Predictions of a model fitted to DFT for real and hypothetical materials (not calculations):

With ML-r2SCAN on a learned potential's paths, we obtain for Pt migration by the interstitial mechanism in Sc2PtSi (Amm2) (path: the easiest) a migration energy barrier of 0.94 eV. Calculations on amorphous aluminum-silicon-tellurium (15 at.% Al, 33 at.% Si and 52 at.% Te) with ML-r2SCAN+rVV10 (remark: a learned potential made the glass) yield an elastic modulus of 28.8 GPa. Calculations on bilayer FeOCl with ML-r2SCAN+rVV10 (remark: this method failed a lab check) yield a separation work of 0.222 J/m². With ML-evGW0, we obtain for monoclinic magnesium zinc telluride (Mg2ZnTe3) (Cc) a predicted band gap of 3.65 eV.